Estimated by a model fitted to DFT

4H-SiC [P63mc], Fe on C's site next to vanadium (V, which isn't a vacancy) on Si's site
functional: ML-DFT-HSE06
remark: shallow levels aren't counted
(3+/2+) level's depth below the conduction band minimum: 3.04 eV

HfO2 [P21/c], vanadium migration by the interstitial mechanism, monoclinic, charge +5
functional: ML-predicted DFT-r2SCAN
migration barrier: 2.15 eV

θ-aluminium oxide [C2/m], Fe diffusing interstitially, doubly positive
functional: surrogate DFT-r2SCAN
migration barrier: 0.58 eV

monoclinic zirconium oxide [P21/c], vacancy-assisted diffusion of substitutional Sb on Zr sites, triply negative
functional: ML-estimated DFT-r2SCAN
migration barrier: 2.76 eV